Machine-learning estimates, not calculations

According to estimated r2SCAN+rVV10, I-42m Cu2ZnGeSe4(001) on R-3 La4Ti3O12(10-14) has a separation work of 0.82 J m⁻².

At the estimated r2SCAN+rVV10 level, a film of V3S(110) on LaZn5(10-10) shows a separation work of 2.19 J m⁻².